Surrogate-model predictions

monoclinic HfO2 (P21/c), nearest-neighbor pair of Br at an O site and Ba on the Hf site by estimated HSE06 (remark: shallow levels aren't counted) → +4/+3 charge-state transition energy above the VBM 0.11 eV
wurtzite GaN (P63mc), Sc at a site normally held by Ga directly beside the N interstitial by estimated HSE06 (remark: shallow levels aren't counted) → +1/0 charge-state transition energy above the VBM 1.69 eV